monoclinic C₄H₁₆Al₂CoN₄S₄ (C2/c) by ML-r2SCAN+rVV10 → shear modulus 8.7 GPa
cubic TaNi₄Pb intermetallic (F4̄3m) by ML-r2SCAN → shear modulus 70 GPa
CoTi3V2(PO4)6 (P1) by ML-r2SCAN+U → shear modulus 56 GPa
La3O3(AsO4) (C2/m) by ML-r2SCAN → shear modulus 39.0 GPa
Pd3Si2O(SbO4)6 (R-3) by ML-r2SCAN → shear modulus 76 GPa
trigonal K₂Zn₃Cd₃Po₄Te₃ (P3) by ML-r2SCAN+rVV10 → shear modulus 13.3 GPa
tetragonal Rb₂K₂ZrPo₄ (P4̄2c) by ML-r2SCAN → shear modulus 4.46 GPa
monoclinic Ta₃Ir₃Bi₂ intermetallic (P2₁/m) by ML-r2SCAN+rVV10 → shear modulus 33.8 GPa
monoclinic lanthanum carbide La₄C₇ (P2₁/c) by ML-r2SCAN → shear modulus 41.1 GPa
Ta2W15In2Sb (Amm2) by ML-r2SCAN → shear modulus 101 GPa
cubic Li₆O(AsO₄)I (F4̄3m) by ML-r2SCAN → shear modulus 31.4 GPa
tetragonal MgNb₂V₄Cu₂Se₁₂ (I4̄2m) by ML-r2SCAN → shear modulus 27.0 GPa
YAl3(BO3)4 (R32) by ML-r2SCAN → shear modulus 94 GPa
CaGa2F8 (P-3c1) by ML-r2SCAN → shear modulus 30.8 GPa
trigonal V₄Au intermetallic (P3₁21) by ML-r2SCAN → shear modulus 69 GPa
rhombohedral Ba₂Y₂TaFeAg₆ (R3m) by ML-r2SCAN → shear modulus 18.8 GPa